# Output of a DFT surrogate for known or invented materials (not calculations)

crystal & symmetry & system & method & remark & result \\
\hline
Er2Pt on 3C-SiC(001) & - & - & ML-DFT (r2SCAN) & - & interface energy per unit area 1.45 J/m^2 \\
tetragonal MnF2(110)/rhombohedral Al4C3(0001) heterointerface & - & - & ML-r2SCAN+rVV10 with HSE06 band edges & - & valence band discontinuity ΔEv (positive if higher in MnF2) -2.06 eV \\
KCu2NbSe4 & Ama2, No. 40 & Br_{Se}, growth conditions most conducive to defect formation & ML-r2SCAN+rVV10 with HSE06 band edges & further charges may be stable & defect formation enthalpy with the Fermi energy at midgap 1.30 eV \\
interface of Ge0.96875Si0.03125 with Al0.625Ga0.375As0.8125Sb0.1875 on GaAs(001) & - & - & ML-HSE06 with spin–orbit coupling & this method failed a lab check & valence band discontinuity ΔEv (positive if higher in Si0.03125Ge0.96875) 0.61 eV \\
BeGa4S7(0 0 1) surface & C2, No. 5 & - & ML-r2SCAN+rVV10 & - & ionisation energy 6.37 eV \\
RbTaS3 & P42/mmc, No. 131 & - & ML-r2SCAN+rVV10 & - & modulus of elasticity in shear 20.3 GPa \\
MgTiGaGeIr2 & C2/m & (110) surface & ML-DFT (r2SCAN) & - & surface energy 1.43 J/m^2 \\
ZrPd5(1 1 0) surface & F-43m, No. 216 & - & an ML model of the study of adsorption in HSE06+D4 (starting from r2SCAN's structures) & - & CO adsorption energy (HSE06+D4) -2.06 eV \\
amorphous Ge26Te23S51 & - & - & ML-DFT (r2SCAN) & a learned potential made the glass & εs 9.3 \\
Hg3CdTl2S2Cl6(1 0 -1) surface & P-1, No. 2 & - & ML-DFT (r2SCAN) & - & surface energy 0.18 J/m^2 \\
Rh2WO7(1 0 0) surface & P21/c, No. 14 & - & ML-DFT (r2SCAN) & - & vacuum work function 6.83 eV \\
stack of two Sb2Se3 monolayers & - & - & ML-r2SCAN+rVV10 & this method failed a lab check & work of separation 0.302 J/m^2 \\
cubic GaP(110)/orthorhombic Bi2S3(100) heterointerface & - & - & ML-r2SCAN+rVV10 with HSE06 band edges & - & valence band discontinuity ΔEv (positive if higher in GaP) 1.05 eV \\
SrLa2Co & P-3m1, No. 164 & - & ML-DFT (r2SCAN) & - & Drude plasma energy ħΩ_p 2.76 eV \\
Hg & Fm-3m, No. 225 & dilute Nb impurity & ML-DFT (r2SCAN) & - & ΔH_sol (elemental solute reference) 1.37 eV \\
K2CaAtO6 & Fm-3m & - & ML-hybrid DFT (HSE06) & - & estimated band gap 0.00 eV \\
Tl2Ge2S5(1 1 1) surface & C2/c, No. 15 & - & an ML model of the study of adsorption in HSE06+D4 (starting from r2SCAN+rVV10's structures) & - & adsorption energy ΔE_O calculated with HSE06+D4 2.07 eV \\
Ca3H5Cl & Cmcm, No. 63 & - & ML-r2SCAN and r2SCAN+rVV10 & - & εs 11.0 \\
amorphous Te0.73Sb0.12Ge0.08Si0.07 & - & - & ML-hybrid DFT (HSE06) & a learned potential made the glass & estimated gap without tail states 1.27 eV \\
ZrIr2 on BeTe(001) & - & - & ML-r2SCAN with HSE06 band edges & this method failed a lab check & electron barrier height 1.84 eV \\
La2Cu2As3O & P21/m, No. 11 & - & ML-DFT (r2SCAN) & - & formation energy -1.42 eV per atom \\
La5Bi3Se2S4O9 & Imm2 & temperature: 300 & ML-DFT (r2SCAN) & - & r2SCAN-BTE orientationally averaged lattice thermal conductivity at 300 K in the isotopically pure limit 1.93 W/mK \\
amorphous silicon tantalum barium boron oxynitride (Si0.87Ta0.06Ba0.04B0.03O1.388N0.391) & - & - & ML-r2SCAN with HSE06's shift & a learned potential made the glass; this method failed a lab check & estimated Tauc gap 4.62 eV \\
Mg5SiAs2(0001) surface & R-3m, No. 166 & - & ML-DFT (r2SCAN) & - & surface energy 0.54 J/m^2 \\